a Fe₄N(110) [Pm3̄m]/Si(110) [Fd3̄m] junction, fit 3 was studied in ML-r2SCAN+rVV10 (remark: this method failed a lab check), where its work of separation W_sep equals 3.44 J m⁻².

Within ML-r2SCAN+rVV10, an AlInP₂(112) [P4̄m2] [zincblende (110)]/MnTiO₃(101̄4) [R3̄] junction (remark: this method failed a lab check) is found to have a work of separation W_sep of 1.06 J m⁻².

a GaAs(100) [F4̄3m]/AuI(001) [P4₂/ncm] junction was studied in ML-r2SCAN+rVV10 (remark: this method failed a lab check), where its work of separation W_sep equals 0.29 J m⁻².

Within ML-r2SCAN+rVV10, Amm2 BaTiO3(010) on P213 ThOSe(110) (remark: this method failed a lab check) is found to have a work of separation W_sep of 1.56 J m⁻².

an AgInS₂(101) [I4̄2d]/CaUO₄(112̄0) [R3̄m] junction was studied in ML-r2SCAN+rVV10 (remark: this method failed a lab check), where its work of separation W_sep equals 0.74 J m⁻².

Within ML-r2SCAN+rVV10, a SrH₂(001) [Pnma]/HfN(100) [Fm3̄m] junction (remark: this method failed a lab check) is found to have a work of separation W_sep of 1.34 J m⁻².

a K₂S(110) [Fm3̄m]/TiN(100) [Fm3̄m] junction was studied in ML-r2SCAN+rVV10 (remark: this method failed a lab check), where its work of separation W_sep equals 0.53 J m⁻².

Within ML-r2SCAN+rVV10, a RuO₂(100) [P4₂/mnm]/WSi₂(001) [I4/mmm] junction, fit 2 (remark: this method failed a lab check) is found to have a work of separation W_sep of 3.89 J m⁻².